Estimates for ideal, clean interfaces

Mo2GaC (0001)/BaSb2O6 (10-11) junction by estimated r²SCAN+rVV10 (remark: this method failed a lab check: work of separation) => work of separation W_sep 2.94 J m⁻²